Surrogate-model predictions

surrogate r²SCAN+rVV10 run on Ca(001) on top of B-terminated Ta2B(001) (CuAl2 type) (remark: this method has passed no lab check, and failed one on pairs that react) finished: ideal work of separation = 2.3 J m-2
surrogate r²SCAN+rVV10 run on film of rhombohedral Ni3S2(10-11) on cubic GaAs(100) (remark: this method failed a lab check: work of separation) finished: ideal work of separation = 1.3 J m-2